Approximate values from a learned model for known or invented materials (not calculations).

Hf2Pd2Si in P4/mbm by ML-DFT (r2SCAN) -> imaginary part of the dielectric constant due to interband transitions at 1.25 eV 31
NbCrPt2 in P4/mmm by ML-DFT (r2SCAN) -> imaginary part of the dielectric constant due to interband transitions at 1.25 eV 30
RuPtBi6 in Pmn21 by ML-DFT (r2SCAN) -> imaginary part of the dielectric constant due to interband transitions at 1.25 eV 42
Y2AuGa in P21/m by ML-DFT (r2SCAN) -> imaginary part of the dielectric constant due to interband transitions at 1.25 eV 32
Sc12Sb3Pt4Rh2 in R-3m by ML-DFT (r2SCAN) -> imaginary part of the dielectric constant due to interband transitions at 1.25 eV 24
ZrCoZnIn in F-43m by ML-DFT (r2SCAN) -> imaginary part of the dielectric constant due to interband transitions at 1.25 eV 34
LaYFe3Si5 in Ibam by ML-DFT (r2SCAN) -> imaginary part of the dielectric constant due to interband transitions at 1.25 eV 24
La3YTi4 in Cmcm by ML-DFT (r2SCAN) -> imaginary part of the dielectric constant due to interband transitions at 1.25 eV 41
Zn3SnSi3 in Pnma by ML-DFT (r2SCAN) -> imaginary part of the dielectric constant due to interband transitions at 1.25 eV 24
Sr2Zn5Sn3 in P4mm by ML-DFT (r2SCAN) -> imaginary part of the dielectric constant due to interband transitions at 1.25 eV 17
ordered Y3In0.25Al1.75 in P-3m1 by ML-DFT (r2SCAN) -> imaginary part of the dielectric constant due to interband transitions at 1.25 eV 31
Zr3Zn2Si3 in Cmcm by ML-DFT (r2SCAN) -> imaginary part of the dielectric constant due to interband transitions at 1.25 eV 28
In2SbTe in P4/mmm by ML-r2SCAN+rVV10 -> imaginary part of the dielectric constant due to interband transitions at 1.25 eV 10
MgTi2Pt3 in P4/mmm by ML-DFT (r2SCAN) -> imaginary part of the dielectric constant due to interband transitions at 1.25 eV 37
RhPdPtAl in P4mm by ML-DFT (r2SCAN) -> imaginary part of the dielectric constant due to interband transitions at 1.25 eV 33
RhMn2Pt2 in R-3m by ML-DFT (r2SCAN) -> imaginary part of the dielectric constant due to interband transitions at 1.25 eV 41
Ba6AgAu5 in C2/m by ML-DFT (r2SCAN) -> imaginary part of the dielectric constant due to interband transitions at 1.25 eV 8
Ni8As2P in C2/m by ML-DFT (r2SCAN) -> imaginary part of the dielectric constant due to interband transitions at 1.25 eV 30
Lu2GaN in Cmcm by ML-DFT (r2SCAN) -> imaginary part of the dielectric constant due to interband transitions at 1.25 eV 14
Ag7Au2 in P-62m by ML-DFT (r2SCAN) -> imaginary part of the dielectric constant due to interband transitions at 1.25 eV 7
La4RuPt in C2/c by ML-DFT (r2SCAN) -> imaginary part of the dielectric constant due to interband transitions at 1.25 eV 27
Ce2Sc9InSn8 in Imm2 by ML-DFT (r2SCAN) -> imaginary part of the dielectric constant due to interband transitions at 1.25 eV 24
Hf6AgCu in Cmcm by ML-DFT (r2SCAN) -> imaginary part of the dielectric constant due to interband transitions at 1.25 eV 36
Sr3Sc2HfN6 in C2/m by ML-r2SCAN+rVV10 -> imaginary part of the dielectric constant due to interband transitions at 1.25 eV 2.9